## PSe₃H (P2₁)
ML-r²SCAN + spin-orbit coupling results
spin-splitting parameter α of the conduction band: 0.1955 eV Å